formula, space group, functional, remark, result
MgZnGa2, Pnma, ML-DFT-r2SCAN, -, "ωp,min 4.0 eV"
ZrAgGa, I4/mmm, ML-DFT-r2SCAN, -, spectral width of the hyperbolic regime 0.00 eV
Sr3TeS2, P-3m1, ML-r2SCAN+rVV10, -, cohesive energy of the solid 4.7 eV atom⁻¹
K4AuFCl2, P2/m, ML-DFT-HSE06, -, estimated Eg^dir 3.8 eV
TiMnCo2, Fm-3m, ML-DFT-r2SCAN, -, product of resistivity and mean free path 15 ×10⁻¹⁶ Ω m²
scandium disilicate (111) with a CuAu(101) overlayer, -, ML-r2SCAN+rVV10, this method failed a lab check, wetting angle 120 deg
BaCu3Co2, Cmcm, ML-DFT-r2SCAN, -, imaginary part of the interband dielectric function at 1 eV 35
amorphous Zn0.71In0.16Mg0.08Ga0.05O1.105, -, ML-r2SCAN with HSE06's shift, a learned potential made the glass; this method failed a lab check, refractive index (633 nm) 2.07